Properties predicted by machine learning for possibly hypothetical materials (not calculations):

tetragonal Ag5 Ga1 Zn4 (P4/mmm) by ML-DFT-r2SCAN => imaginary part of the dielectric constant due to interband transitions at 0.75 eV 29.1